Compound; Symmetry; Case; Theory; Remark; Result
Ba2MgO3; P-3m1; -; ML-r2SCAN0; without LO-TO splitting; top zone-centre optical mode 530 cm-1
CaZrN2; I41/amd; Ag_Ca center, in the growth regime where the defect forms most readily; ML-r2SCAN with HSE06 band edges; further charges may be stable; formation energy (E_F = E_g/2) 2.5 eV
CdRh2O4; Fd-3m; -; ML-PBEsol; -; formation energy from the elements -0.9 eV atom⁻¹
Zr2Pt2Ge; P4/mbm; -; ML-r2SCAN; -; formation energy from the elements -1.0 eV atom⁻¹